A fitted model's guesses for materials that may not exist

When KHf$_{2}$N$_{3}$ (space group I4/mmm) is calculated with ML-DFT (r2SCAN), the estimated band gap is 1.9 eV.
When the La$_{0.5}$Y$_{0.5}$ScO$_{3}$/KTaO$_{3}$ interface on PbSnO$_{3}$(001) is calculated with an ML model of a dielectric-dependent hybrid + spin-orbit coupling (remark: this method failed a lab check), the conduction band offset ΔE$_{c}$ (positive if lower in La$_{0.5}$Y$_{0.5}$ScO$_{3}$) is -2.5 eV.
We ran ML-hybrid DFT (HSE06) on GaP$_{2}$O$_{2}$N$_{3}$ (space group Pbam) and found that its estimated band gap is 4.8 eV.
We ran ML-r2SCAN+rVV10 on CsIrCl$_{6}$ (space group C2/m) and found that its E$_{form}$ is -1.1 eV per atom.
We ran ML-DFT (r2SCAN) on ZrNb$_{2}$O$_{7}$ (space group P1) and found that its hole eff. mass is 5 m₀.
When MgHgSn$_{2}$P$_{4}$ (space group Fdd2) is calculated with ML-GW (G0W0@r2SCAN), the estimated band gap is 1.4 eV.
We ran ML-r2SCAN+rVV10 on a (001)-oriented surface of Sc$_{2}$SbTe$_{5}$ (space group Pm) and found that its specific surface energy is 0.2 J m⁻².
We ran ML-DFT (r2SCAN) on the (101) surface of SnTi4Mn2 (space group I4/mmm) and found that its E$_{vac}$ − E$_{F}$ is 3.8 eV.